The following values are all machine-learning estimates of the named functional's results, rather than calculations or measurements. Some random noise has been added.

Within ML-r2SCAN, the dopant segregation energy (positive if the dopant prefers the semiconductor interior to every interface site) for an extra Ta atom between lattice sites at the boundary between Si(110) and a film of Pt2Si (remark: an idealized interface) comes to -1.9 eV.
This section concerns W at an interstitial site immediately neighbouring an interstitial Nb atom in diamond, whose neutral-pair binding energy in ML-HSE06 is about 4.94 eV.
What does ML-r2SCAN give for the relaxed separation work of Sb(0001) on NaCl(001) (rock salt structure) with 1.57 ML of F between them (remark: not checked against measurements)? 0.1 J/m².
For the interfacial segregation energy of a single Al atom replacing Si at an interface site in the PdGe/Si(111) stack (remark: an idealized interface), ML-r2SCAN yields -1.6 eV.
Within the ML-r2SCAN approximation, the solute segregation energy (energy with the dopant at its preferred interface site less that with it in the semiconductor) for Zn on a host lattice site at an interface site in the Mo (bcc)/Si(110) stack (remark: an idealized interface) takes the value -1.4 eV.
